Estimates from a network trained on simulations for materials that may not exist.

| compound | space group | functional | hyperbolic window width [eV] |
|---|---|---|---|
| Nb$_{8}$Mn | I4/mmm | ML-r2SCAN meta-GGA | 0.000 |
| Mg$_{2}$AgGa$_{8}$ | P4/mmm | ML-r2SCAN meta-GGA | 0.000 |
| TeMg$_{5}$Pd$_{2}$ | Immm | ML-r2SCAN meta-GGA | 0.000 |
| LaW$_{6}$S$_{8}$ | R-3 | ML-r2SCAN meta-GGA | 0.000 |
| Ca$_{4}$YZn$_{5}$ | C2/c | ML-r2SCAN meta-GGA | 0.000 |
| MgAl2Ga6Ag4Sn3Au16 | R-3m | ML-r2SCAN meta-GGA | 0.000 |
| Ni$_{3}$In$_{2}$Si$_{2}$ | P2$_{1}$/m | ML-r2SCAN meta-GGA | 0.000 |
| Ba2MgPd3Bi4 | P-4m2 | ML-r2SCAN+rVV10 | 0.000 |